Compound & Symmetry & System & Theory & Remark & Result \\
\hline
Au (001)/MgTiO3 (10−14) & - & - & ML-r²SCAN+rVV10 with HSE06 band edges & - & electron barrier 1.67 eV \\
Ce3C2 & P-3m1 & - & ML-r²SCAN & - & plasma frequency 2.06 eV \\
ruthenium & P63/mmc & dilute limit of Nb doping & ML-r²SCAN & - & heat of solution from its element -0.55 eV \\
Y3Tl on amorphous Al2O3 with 7 O/nm² between them & - & - & ML-r²SCAN & a learned potential made the glass & unrelaxed work of separation 3.05 J/m² \\
ZnO/In0.1875Al0.4375Ga0.375N on GaN(10−10) & - & - & ML-HSE06 with spin–orbit coupling & this method failed a lab check & electron barrier from the first layer into the second 0.31 eV \\
hexagonal Ti (10-10) on top of hexagonal NaO (10-10) & - & - & ML-r²SCAN+rVV10 with HSE06 band edges & this method failed a lab check & electron barrier 0.90 eV \\
Ge2S2Se & Cmc21 & (1 5 0) facet & ML-r²SCAN+rVV10 & - & work function 5.12 eV \\
orthorhombic ScGe2 (010) on top of tetragonal Cu2CdGeSe4 (103) & - & - & ML-r²SCAN+rVV10 with HSE06 band edges & this method failed a lab check & electron barrier 0.11 eV \\